Estimates from a network trained on simulations for real and hypothetical materials

With ML-r²SCAN, we obtain for crystalline Au$_{3}$Ti deposited on a-ZrO$_{2}$ (remark: a learned potential made the glass) a unrelaxed work of separation of 2.34 J/m².
Calculations on crystalline NbC deposited on a-SiO$_{2}$ with ML-r²SCAN (remark: a learned potential made the glass) yield a unrelaxed work of separation of 0.87 J/m².
Calculations on AlV on amorphous Al2O3 with ML-r²SCAN (remark: a learned potential made the glass) yield a unrelaxed work of separation of 1.49 J/m².
With ML-r²SCAN, we obtain for Zr$_{3}$Cd deposited on a-Al$_{2}$O$_{3}$ (remark: a learned potential made the glass) a unrelaxed work of separation of 2.04 J/m².